Estimates from a network trained on simulations for materials that may not exist.

ML-r2SCAN+rVV10 with HSE06 band edges gives Pm-3n V3Sb(111) on P-3m1 CaCd2Sb2(0001) (remark: this method failed a lab check) an Ec − EF at the interface of 0.39 eV. ML-DD-RSH-CAM predicts that As on Ga's site in GaAs in P21/c (remark: further charges may be stable) has a (+/0) CTL above the VBM of 0.75 eV. ML-r2SCAN meta-GGA predicts that orthorhombic Mn₆Co₂CuNi₃ in Amm2 has a bare plasma frequency ωpl of 3.63 eV. ML-r2SCAN meta-GGA gives non-crystalline zinc zirconium gallium oxide (Zr/(Zn+Zr+Ga) = 0.36, Ga/(Zn+Zr+Ga) = 0.07) (remark: a learned potential made the glass) a total dielectric constant (electronic + ionic) of 17.6. ML-r2SCAN with HSE06 band edges predicts that calcium on the lithium site (Ca_Li) in monoclinic NaLi₂CaPaS₅ in C2/m (remark: further charges may be stable) has a (0/-) CTL above the VBM of 3.07 eV. an ML model of a calculation of effective masses (r2SCAN on HSE06+D3's structure, without spin-orbit coupling) gives SiBi2Te3Se2 in I-42d an average hole effective mass of 0.59 m0. ML-r2SCAN meta-GGA predicts that a-Ni-Fe-Al (24 at.% Fe and 8 at.% Al, balance Ni) (remark: a learned potential made the glass; the modulus is about 15% above a fully relaxed glass's) has an elastic modulus of 132 GPa. ML-r2SCAN+rVV10 gives amorphous titanium calcium aluminum oxynitride (Ti0.69Ca0.18Al0.13O1.17N0.39) (remark: a learned potential made the glass) a density ρ of 3.76 g/cm³. ML-r2SCAN+rVV10 with HSE06 band edges predicts that a film of orthorhombic SrCO₃(100) on orthorhombic Ca₂Ge(100) has a VBO (SrCO₃ − Ca₂Ge) of -5.33 eV. ML-r2SCAN meta-GGA gives non-crystalline SiB₅.₄₂₉C₇.₈₅₇ (mass density 2.823 g cm⁻³) (remark: a learned potential made the glass) a total dielectric constant (electronic + ionic) of 15.1. ML-r2SCAN+U gives rhombohedral Li₄Mn₃O₈ in R3̄m a modulus of elasticity in shear of 74 GPa. ML-r2SCAN meta-GGA gives orthorhombic La₂Cr₂In₃ in Cmcm an enthalpy of formation of -0.34 eV/atom. ML-r2SCAN+rVV10 with HSE06 band edges predicts that P-62m Pd2Si(11-21) on F-43m SiGe(110) (remark: this method failed a lab check) has an Ec − EF at the interface of 0.81 eV. ML-r2SCAN meta-GGA predicts that monoclinic Hg₂TeBr₃ in P2₁/c has an ε_elec from r2SCAN of 5.70. ML-r2SCAN+rVV10 predicts that amorphous Al27Ni25In25Si23 oxynitride with 37% N (remark: a learned potential made the glass) has an elastic modulus of 127 GPa. ML-r2SCAN+rVV10 gives non-crystalline tungsten hafnium silicon oxide (Hf/(W+Hf+Si) = 0.29, Si/(W+Hf+Si) = 0.09) (remark: a learned potential made the glass) an elastic modulus of 48.0 GPa. ML-DD-RSH-CAM gives magnesium on the aluminum site (Mg_Al) in monoclinic CaAl₂O₄ in P2₁/m (remark: further charges may be stable) a (0/-) CTL above the VBM of 2.12 eV. ML-r2SCAN+rVV10 gives CaAgBiS3 in P21/m (at 300 K) a κ_lat without phonon-isotope scattering of 0.98 W/m-K. ML-r2SCAN+rVV10 with HSE06 band edges gives 1L-α-In₂Se₃ (tetrahedral In down) on a Nb(110) electrode (remark: this method failed a lab check) an Ec − EF at the interface of 0.49 eV. ML-r2SCAN meta-GGA gives the tetragonal PrCu₂Ge₂ (1 0 0) surface in I4/mmm a surface energy of 1.34 J m⁻². ML-r2SCAN with HSE06's shift gives non-crystalline magnesium tantalum gallium titanium oxide (Ta/(Mg+Ta+Ga+Ti) = 0.35, Ga/(Mg+Ta+Ga+Ti) = 0.16, Ti/(Mg+Ta+Ga+Ti) = 0.12) (remark: a learned potential made the glass; this method failed a lab check) a predicted Tauc gap energy ET of 4.55 eV. ML-r2SCAN+rVV10 with HSE06 band edges predicts that P63/mmc Sc2O2S(0001) on Fd-3m Si(110) has a VBO (Sc₂O₂S − Si) of -1.82 eV. ML-r2SCAN with HSE06 band edges predicts that Pt₂Si on top of CdTe(001) (remark: this method failed a lab check) has an Ec − EF at the interface of 0.48 eV. ML-r2SCAN+rVV10 gives non-crystalline Ge-Te-In (31 at.% Te and 26 at.% In, balance Ge) (remark: a learned potential made the glass) an elastic modulus of 42.8 GPa.